Estimated by a model fitted to DFT

Compound	Symmetry	System	Theory	Result
wurtzite gallium nitride	P63mc, No. 186	Nb-H pair (Nb_Ga–H_i)	ML-predicted hybrid DFT (HSE06)	binding energy ((Nb_Ga-H_i)^3+ formed from Nb_Ga^2+ + H_i^+, positive = bound) -0.67 eV
diamond-cubic Ge	Fd-3m	In on Ge's site next to interstitial vanadium (V, which isn't a vacancy)	surrogate hybrid DFT (HSE06)	binding energy ((In_Ge-vanadium_i)^+ formed from In_Ge^- + vanadium_i^2+, positive = bound) 0.81 eV
zinc blende cadmium telluride	-	C-Zr pair (C_Te–Zr_Cd)	estimated hybrid DFT (HSE06)	binding energy (Fermi level in the middle of the gap, positive = bound) 1.47 eV
ordered Hf0.5Zr0.5O2	Pc, No. 7	C-Mn pair (C_i–Mn_i), an ordered alloy	surrogate hybrid DFT (HSE06)	binding energy ((C_i-Mn_i)^- formed from C_i^- + Mn_i^0, positive = bound) 1.48 eV